{"formula": "β-Al0.75In0.25GaO3/β-Al1.25In0.25Ga0.5O3 on β-AlGaO3(−201)", "xc": "an ML model of a dielectric-dependent hybrid+SOC", "remark": "this method failed a lab check", "conduction-band offset (β-Al1.25In0.25Ga0.5O3 minus β-Al0.75In0.25GaO3) [eV]": 0.27}
{"formula": "K0.5Ag0.5NbO3/BiAl0.25Sc0.75O3 on SrTiO3(001)", "xc": "an ML model of a dielectric-dependent hybrid+SOC", "remark": "this method failed a lab check", "conduction-band offset (BiAl0.25Sc0.75O3 minus K0.5Ag0.5NbO3) [eV]": 1.27}
{"formula": "β-(Al0.625Ga0.375)2O3/β-Al1.5In0.25Ga0.25O3 interface, pseudomorphic on β-Al0.5Ga1.5O3(−201)", "xc": "an ML model of a dielectric-dependent hybrid+SOC", "remark": "this method failed a lab check", "conduction-band offset (β-Al1.5In0.25Ga0.25O3 minus β-Al1.25Ga0.75O3) [eV]": -0.05}
{"formula": "β-Al1.25In0.25Ga0.5O3/β-Al0.5Ga1.5O3 on β-AlGaO3(001)", "xc": "an ML model of a dielectric-dependent hybrid+SOC", "remark": "this method failed a lab check", "conduction-band offset (β-Al0.5Ga1.5O3 minus β-Al1.25In0.25Ga0.5O3) [eV]": -0.23}